Approximate values from a learned model:

Compound  Symmetry  Method  SOC-induced conduction-band spin splitting [meV]
BaSrSiS4  P21/m, no. 11  ML-r2SCAN with spin–orbit coupling  0.0
LiInTeS  Fddd, no. 70  ML-r2SCAN with spin–orbit coupling  0.0
C14H18N4Ta3  P-1, no. 2  ML-r2SCAN with spin–orbit coupling  0.0
Ca8P5I  I-4, no. 82  ML-r2SCAN with spin–orbit coupling  0.1